{"formula": "K2Li(NH2)3", "sg": "P1", "xc": "ML-r²SCAN", "Frohlich constant for electrons": 3.8}
{"formula": "Hf2SnPdSb2", "sg": "I-42d", "xc": "ML-r²SCAN", "Frohlich constant for electrons": 0.159}
{"formula": "PaSi2GeClO8", "sg": "P-1", "xc": "ML-r²SCAN", "Frohlich constant for electrons": 16.1}
{"formula": "Li3OCl", "sg": "Pm-3m", "xc": "ML-r²SCAN", "Frohlich constant for electrons": 2.91}
{"formula": "BaAl4AsPO12", "sg": "C2/c", "xc": "ML-r²SCAN", "Frohlich constant for electrons": 3.53}
{"formula": "Tl2F3", "sg": "C2/m", "xc": "ML-r²SCAN", "Frohlich constant for electrons": 5.5}
{"formula": "K8GeSi6O18", "sg": "R-3m", "xc": "ML-r²SCAN", "Frohlich constant for electrons": 3.18}
{"formula": "BiLuO3", "sg": "C2/c", "xc": "ML-r²SCAN", "Frohlich constant for electrons": 2.36}
{"formula": "SrGa2F8", "sg": "C2/m", "xc": "ML-r²SCAN", "Frohlich constant for electrons": 4.3}
{"formula": "AgInSiSe4", "sg": "I-4", "xc": "ML-r2SCAN+rVV10 and r2SCAN", "Frohlich constant for electrons": 0.48}
{"formula": "Ba2LaInSe5", "sg": "Cmc21", "xc": "ML-r2SCAN+rVV10 and r2SCAN", "Frohlich constant for electrons": 1.20}
{"formula": "BaNa2O2", "sg": "I4_1/amd", "xc": "ML-r²SCAN", "Frohlich constant for electrons": 3.28}
{"formula": "Li4P2S6", "sg": "P-3m1", "xc": "ML-r²SCAN", "Frohlich constant for electrons": 1.62}
{"formula": "K3TlP2", "sg": "Ibam", "xc": "ML-r²SCAN", "Frohlich constant for electrons": 1.06}
{"formula": "Li3Sm2GaTeSeS4", "sg": "P63/mmc", "xc": "ML-r2SCAN+rVV10 and r2SCAN", "Frohlich constant for electrons": 1.36}
{"formula": "PdSb2F12", "sg": "P-1", "xc": "ML-r2SCAN+rVV10 and r2SCAN", "Frohlich constant for electrons": 9.3}
{"formula": "Al2GaCuHg2S7", "sg": "I-4", "xc": "ML-r2SCAN+rVV10 and r2SCAN", "Frohlich constant for electrons": 0.67}
{"formula": "HgAl2TeSe3", "sg": "P1", "xc": "ML-r2SCAN+rVV10 and r2SCAN", "Frohlich constant for electrons": 0.60}
{"formula": "Zn3MoO6", "sg": "R3", "xc": "ML-r²SCAN", "Frohlich constant for electrons": 2.79}
{"formula": "Cs2SnSe3", "sg": "C2/c", "xc": "ML-r2SCAN+rVV10 and r2SCAN", "Frohlich constant for electrons": 2.62}
{"formula": "Ba2Hf7O16", "sg": "R-3", "xc": "ML-r²SCAN", "Frohlich constant for electrons": 4.0}
{"formula": "Y2Bi2S3O3", "sg": "C2/m", "xc": "ML-r2SCAN+rVV10 and r2SCAN", "Frohlich constant for electrons": 1.78}
{"formula": "AgGaTeSe", "sg": "I212121", "xc": "ML-r2SCAN+rVV10 and r2SCAN", "Frohlich constant for electrons": 0.191}
{"formula": "Ac2TiWO8", "sg": "Pca2_1", "xc": "ML-r²SCAN", "Frohlich constant for electrons": 5.3}
{"formula": "Ca4AgAsSe2", "sg": "P4mm", "xc": "ML-r²SCAN", "Frohlich constant for electrons": 1.01}
{"formula": "In3BO6", "sg": "Ia-3", "xc": "ML-r²SCAN", "Frohlich constant for electrons": 1.23}
{"formula": "MgSi2Se5", "sg": "I-42d", "xc": "ML-r²SCAN", "Frohlich constant for electrons": 0.86}
{"formula": "InNpO4", "sg": "Cmcm", "xc": "ML-r²SCAN", "Frohlich constant for electrons": 4.8}
{"formula": "CoNbO4", "sg": "P2/c", "xc": "ML-r²SCAN", "Frohlich constant for electrons": 1.60}
{"formula": "MgRh2Se4", "sg": "Fd-3m", "xc": "ML-r²SCAN", "Frohlich constant for electrons": 0.106}
{"formula": "ZnTi(SeO4)3", "sg": "R3c", "xc": "ML-r²SCAN", "Frohlich constant for electrons": 5.9}
{"formula": "Ba2AlTaO6", "sg": "Fm-3m", "xc": "ML-r²SCAN", "Frohlich constant for electrons": 2.79}